SrAgGa2Sn (space group Imm2) by ML-r2SCAN meta-GGA -> formation enthalpy -0.40 eV per atom
Rh2SnAs (space group P-6m2) by ML-r2SCAN meta-GGA -> unscreened plasma frequency 6.02 eV
Y3Al3SiNi12Ag9 (space group Pmm2) by ML-r2SCAN meta-GGA -> bulk elastic modulus 128 GPa
Mn2Pb (space group Cmcm) by ML-r2SCAN meta-GGA -> G-modulus 23.5 GPa